Surrogate-model predictions

compound & functional & remark & interface separation energy [J/m²] \\
\hline
Fm-3m Al(110) covered by Fd-3m MgCu2(110) & ML-predicted r²SCAN+rVV10 & - & 3.14 \\
P4mm PbTiO3(100) covered by P63/mcm Zr5Al3C(10-10) & ML-predicted r²SCAN+rVV10 & this method failed a lab check: work of separation & 2.07 \\
Pm-3m PdCu3(111) covered by Pnma Ni3B(010) & ML-predicted r²SCAN+rVV10 & - & 4.04 \\
I4/mcm Ta5Si3(110) covered by Imm2 Cu2GeTe3(121) & ML-predicted r²SCAN+rVV10 & - & 3.1 \\
Pnma GeSe(100) covered by P4/mbm V3B2(100) & ML-predicted r²SCAN+rVV10 & this method failed a lab check: work of separation & 3.33 \\
Fm-3m PbSe(100) covered by P213 PdGa(100) & ML-predicted r²SCAN+rVV10 & this method failed a lab check: work of separation & 0.94 \\
P-3m1 AgScSe2(10-10) covered by F-43m GaAs(111)B & ML-predicted r²SCAN+rVV10 & - & 0.8 \\
P21/c TaON(100) on Fm-3m K2S(110) & ML-predicted r²SCAN+rVV10 & - & 0.61 \\
P63/mmc Ho(10-10) on Pm-3m PdCu3(111) & ML-predicted r²SCAN+rVV10 & - & 3.43 \\
Fm-3m Na2Te(111) covered by P63/mcm Ta5N6(0001) & ML-predicted r²SCAN+rVV10 & this method failed a lab check: work of separation & 1.75 \\
R3m InGaZnO4(11-20) covered by Pm-3m SrTiO3(110) & ML-predicted r²SCAN+rVV10 & - & 1.06 \\
Pa-3 MgSe2(110) covered by Fm-3m Pt(100) & ML-predicted r²SCAN+rVV10 & this method failed a lab check: work of separation & 2.39 \\